# Surrogate-model predictions for possibly hypothetical materials

[ML-HSE06 + spin-orbit coupling] ZnMgTe (Zn content 18.75%)/CdTe heterostructure, pseudomorphic on Zn₀.₁₈₇₅Mg₀.₈₁₂₅Se₀.₂₅Te₀.₇₅(001) (remark: this method failed a lab check): hole barrier from the first layer into the second = -0.67 eV
[ML-HSE06 + spin-orbit coupling] GaAs/Zn₀.₈₁₂₅Cd₀.₁₈₇₅S₀.₅₆₂₅Se₀.₄₃₇₅ heterostructure, pseudomorphic on Si₀.₀₃₁₂₅Ge₀.₉₆₈₇₅(001) (remark: this method failed a lab check): hole barrier from the first layer into the second = 1.12 eV
[ML-HSE06 + spin-orbit coupling] In₀.₃₇₅Ga₀.₆₂₅As₀.₃₁₂₅P₀.₆₈₇₅/InGaP (In content 68.75%) heterostructure, pseudomorphic on GaAs(001) (remark: this method failed a lab check): hole barrier from the first layer into the second = 0.13 eV
[ML-HSE06 + spin-orbit coupling] InGaAs (In content 93.75%)/Zn₀.₃₇₅Cd₀.₅₆₂₅Mg₀.₀₆₂₅Se heterostructure, pseudomorphic on GaAs(110) (remark: this method failed a lab check): hole barrier from the first layer into the second = 1.09 eV
[ML-HSE06 + spin-orbit coupling] Al0.0625Ga0.9375P0.0625Sb0.9375/In0.4375Ga0.5625Sb on GaSb(001) (remark: this method failed a lab check): hole barrier from the first layer into the second = -0.19 eV
[ML-HSE06 + spin-orbit coupling] SiGe (Ge content 65.625%)/SiGe (Ge content 46.875%) heterostructure, pseudomorphic on Ge₀.₉Sn₀.₁(001) (remark: this method failed a lab check): hole barrier from the first layer into the second = 0.09 eV
[ML-HSE06 + spin-orbit coupling] InAsP (P content 68.75%)/Al₀.₆₈₇₅Ga₀.₃₁₂₅As₀.₃₁₂₅Sb₀.₆₈₇₅ heterostructure, pseudomorphic on InP(001) (remark: this method failed a lab check): hole barrier from the first layer into the second = -0.56 eV
[ML-HSE06 + spin-orbit coupling] Si₀.₄₆₈₇₅Ge₀.₄₃₇₅Sn₀.₀₉₃₇₅/SiGe (Ge content 43.75%) heterostructure, pseudomorphic on Si(001) (remark: this method failed a lab check): hole barrier from the first layer into the second = 0.33 eV
[ML-HSE06 + spin-orbit coupling] Al₀.₅₆₂₅Ga₀.₄₃₇₅As₀.₈₇₅P₀.₁₂₅/AlGaP (Al content 18.75%) heterostructure, pseudomorphic on Si(001) (remark: this method failed a lab check): hole barrier from the first layer into the second = 0.37 eV
[ML-HSE06 + spin-orbit coupling] InAlAs (In content 93.75%)/InAlAs (In content 43.75%) heterostructure, pseudomorphic on In₀.₃₇₅Al₀.₆₂₅As(001) (remark: this method failed a lab check): hole barrier from the first layer into the second = 0.43 eV
[ML-HSE06 + spin-orbit coupling] GaPSb (Sb content 62.5%)/In₀.₄₃₇₅Al₀.₄₃₇₅Ga₀.₁₂₅As₀.₈₁₂₅Sb₀.₁₈₇₅ heterostructure, pseudomorphic on In₀.₆₂₅Al₀.₃₇₅As(001) (remark: this method failed a lab check): hole barrier from the first layer into the second = 0.43 eV
[ML-HSE06 + spin-orbit coupling] Al0.125Ga0.875P0.5625Sb0.4375/Cd0.375Mg0.625S0.125Se0.6875Te0.1875 on GaP0.3125Sb0.6875(001) (remark: this method failed a lab check): hole barrier from the first layer into the second = 1.24 eV